Surrogate-model predictions

At the surrogate r2SCAN level, magnesium migration by the vacancy mechanism in TaN [P-6m2] (WC-type, on N's site, paired with a vacancy of N) shows a diffusion barrier of 4.8 eV.

According to estimated HSE06, Mn migration by the interstitial mechanism in LaAlO3 [R-3c] (rhombohedral, charge +3) has a migration barrier of 1.41 eV.

According to ML-estimated HSE06, Zr on Zn moving with a neighbouring V_Zn [0] in ZnSe (zinc-blende) has a migration enthalpy of 1.64 eV.

At the surrogate HSE06 level, Co_int in the 0 charge state in TiO2 [I41/amd] (anatase) shows a migration barrier of 0.64 eV.

According to surrogate r2SCAN, the -4 state of Cd substituting In and migrating via a In vacancy in In2O3 [Ia-3] (bixbyite) has a migration barrier of 2.09 eV.

According to ML-estimated r2SCAN, interstitial ruthenium diffusion in HfO2 [P21/c] (monoclinic, charge +4) has a hopping barrier for long-range diffusion of 3.19 eV.

According to estimated HSE06, Te on interstitial sites [0] in β-Ga2O3 has a migration barrier of 0.37 eV.

According to ML-r2SCAN, Fe interstitial carrying total charge 0 in α-Al2O3 has an activation energy for migration of 2.04 eV.

According to estimated r2SCAN, Si in interstitial configuration, q = 0 in Ge (diamond-cubic) has a long-range migration barrier of 0.61 eV.

At the ML-r2SCAN level, Ag migration by the vacancy mechanism in NiSi2 [Fm-3m] (fluorite-type, on Ni's site, paired with a vacancy of Ni) shows a migration barrier of 3.57 eV.